These calculated values have been blurred a little, so none is exact

| formula | space group | system | method | remark | result |
|---|---|---|---|---|---|
| Ga2O3 | C2/m | Ag migration by the interstitial mechanism, β-phase, charge +1 | approximate r2SCAN meta-GGA | - | energy barrier for migration along [0 1 0] 0.33 eV |
| monoclinic HfZrO4 (hafnium zirconate) | Pc | manganese diffusing interstitially, ordered ferroelectric, 3+ charge state, unpaired electrons: 4 | approximate r2SCAN meta-GGA | - | energy barrier for migration along [1 0 0] 2.17 eV |
| cubic Mo (molybdenum) | Im-3m | migration of the In_Mo–V_Mo pair, bcc | approximate r2SCAN meta-GGA | - | 3D migration barrier 1.76 eV |
| hexagonal Si3N4 (trisilicon tetranitride) | P63/m | palladium diffusing interstitially, β-phase, neutral charge state | approximate HSE06 hybrid DFT | - | energy barrier for migration along [0 0 1] 0.4 eV |
| cubic TiN (titanium mononitride) | Fm-3m | fluorine diffusing interstitially, rock-salt | approximate r2SCAN meta-GGA | - | 3D migration barrier 1.55 eV |
| cubic ZnSe (zinc(II) selenide) | F-43m | silver diffusing interstitially, zinc-blende, 1+ charge state | approximate r2SCAN meta-GGA | - | 3D migration barrier 0.14 eV |
| hexagonal SiC (carborundum) | P63mc | migration of the P_Si–V_Si pair, 4H, 2- charge state, unpaired electrons: 1 | approximate r2SCAN meta-GGA | - | (0 0 1) in-plane migration barrier 3.4 eV |
| cubic Y3Al5O12 (yttrium aluminum garnet) | Ia-3d | zirconium diffusing interstitially, garnet, 2+ charge state | approximate r2SCAN meta-GGA | At the highest saddle the closed shell isn't the lowest electronic state; If the spin changes on the way, to 2 unpaired electrons, the barrier in r2SCAN could be as low as 1.94 eV; If the spin changes on the way, to 2 unpaired electrons, the barrier in HSE06 could be as low as 2.12 eV | 3D migration barrier 2.26 eV |
| orthorhombic NiSi (nickel monosilicide) | Pnma | vacancy-mediated vanadium diffusion on the nickel sublattice, orthorhombic | approximate r2SCAN meta-GGA | The search reached its limit of time before it had tried every likely hop, so a lower path is likelier than usual | energy barrier for migration along [0 1 0] 2 eV |
| hexagonal GaN (gallium(III) nitride) | P63mc | oxygen diffusing interstitially, wurtzite, neutral charge state | approximate r2SCAN meta-GGA | - | (0 0 1) in-plane migration barrier 1.66 eV |
| cubic BN (boron nitride) | F-43m | beryllium diffusing interstitially, zinc-blende, 2+ charge state | approximate HSE06 hybrid DFT | - | 3D migration barrier 2.29 eV |
| cubic Cu (copper) | Fm-3m | migration of the Ge_Cu–V_Cu pair, fcc | approximate r2SCAN meta-GGA | - | 3D migration barrier 0.85 eV |
| InP | F-43m | B migration by the interstitial mechanism, zinc-blende, charge +1 | approximate r2SCAN meta-GGA | - | 3D migration barrier 0.91 eV |
| monoclinic ZrO2 (zirconium oxide) | P21/c | palladium diffusing interstitially, monoclinic, neutral charge state | approximate HSE06 hybrid DFT | - | (1 0 0) in-plane migration barrier 2.1 eV |
| cubic Nb (niobium metal) | Im-3m | migration of the Cu_Nb–V_Nb pair, bcc | approximate r2SCAN meta-GGA | - | 3D migration barrier 1.19 eV |
| MoS2 | P63/mmc | He migration by the interstitial mechanism, bulk 2H, charge 0 | approximate r2SCAN meta-GGA | - | (0 0 1) in-plane migration barrier 1.13 eV |